Learned estimates of DFT results for real and hypothetical materials (not simulated directly).

Ba<sub>6</sub>Sr<sub>6</sub>In<sub>27</sub>As<sub>5</sub>P<sub>34</sub> (P-6c2) by ML-r2SCAN+rVV10 → compression modulus 59 GPa
HfTa<sub>3</sub>Ge<sub>4</sub>Sb<sub>3</sub>Te (P4mm) by ML-DFT-r2SCAN → compression modulus 121 GPa
Mn<sub>5</sub>Si<sub>4</sub>O<sub>18</sub> (P-6m2) by ML-DFT-r2SCAN → compression modulus 121 GPa
Co<sub>5</sub>Pd<sub>2</sub>Al<sub>6</sub> (P3m1) by ML-DFT-r2SCAN → compression modulus 169 GPa
MnPd<sub>3</sub>(IO<sub>3</sub>)<sub>6</sub> (P-1) by ML-DFT-r2SCAN → compression modulus 34.4 GPa
Sc<sub>2</sub>AuAl<sub>3</sub> (Pmm2) by ML-DFT-r2SCAN → compression modulus 97 GPa
V4O7F5 (C2) by ML-r2SCAN+U+rVV10 → compression modulus 46.0 GPa
Sr<sub>2</sub>NiPd (R3m) by ML-r2SCAN+rVV10 → compression modulus 28.3 GPa
triclinic LiZnVO4·H2O (P1) by ML-DFT-r2SCAN → compression modulus 49.1 GPa
TaMnRuRh (F-43m) by ML-DFT-r2SCAN → compression modulus 232 GPa
Ca<sub>2</sub>MgO<sub>3</sub> (Imm2) by ML-DFT-PBEsol → compression modulus 107 GPa
Ba2CuAsP (Pmmn) by ML-r2SCAN+rVV10 → compression modulus 47.5 GPa